ML-DFT (PBEsol) predicts that titanium tungsten oxide (Ti9W12O8) [No. 160] has a predicted bandgap energy of 0.00 eV.

ML-r2SCAN meta-GGA gives K2Mg2Zn15 [R-3m] a formation energy of -0.04 eV per atom.

ML-r²SCAN+rVV10 with HSE06 band edges predicts that Fm-3m Al(110) on P63mc BeO(11-20) (remark: this method failed a lab check) has an n-SBH of 4.40 eV.

ML-r2SCAN meta-GGA predicts that Sc3Mg2Ni [P4/mmm] has a predicted bandgap energy of 0.00 eV.

ML-DFT (PBEsol) gives promethium titanium bismuth antimonide (Pm7Ti3BiSb7) [No. 66] a modulus of elasticity in shear of 38.7 GPa.

ML-r²SCAN+rVV10 with HSE06 band edges predicts that monolayer WSSe (Se side down) on Ru(10-10) (remark: this method failed a lab check) has an n-SBH of 1.00 eV.

ML-r²SCAN+rVV10 predicts that a-Ge7Te27Se66 (remark: a learned potential made the glass) has a modulus of elasticity of 14.8 GPa.

ML-r²SCAN+rVV10 gives ordered Cd0.25Zn0.75Se [No. 31] (remark: without LO-TO splitting) a highest phonon wavenumber at q = 0 (without LO–TO splitting) of 227 cm-1.